# Neural-network predictions for materials that may not exist (not calculations)

When N on the O site (N(O)) in In3GaO6 (#148) is calculated with ML-r2SCAN with HSE06 band edges (remark: further charges may be stable), the (0/−1) level relative to the valence band maximum is 1.99 eV. We ran ML-r2SCAN+rVV10 on RbK2NaBr4 (#63) and found that its hole effective mass mp* is 4.7 m_e. We ran ML-HSE06 on the (010) facet of Ca3Al2S6 (#15) (from the bulk band edges) and found that its VBM depth below vacuum is 5.26 eV. We ran ML-r2SCAN on Pt2NbCr (#216) and found that its Drude plasma energy ħΩ_p is 3.55 eV. We ran ML-r2SCAN+rVV10 with HSE06 band edges on a film of R-3c AlF3(11-20) on P63/mmc CaIn2P2(10-10) and found that its valence band offset (film relative to the substrate) is -7.25 eV. We ran ML-r2SCAN on the (100) facet of Ca3Ni4In2 (#12) and found that its workfunction is 2.65 eV. When the interchange of one Ir atom and one Pt atom in TbPtIr (#63) (charge: 0) is calculated with ML-r2SCAN, the total energy change on exchanging the positions of two nearby atoms is 0.37 eV. When NaNiGeS3 (#11) is calculated with ML-r2SCAN, the estimated band gap is 0.00 eV.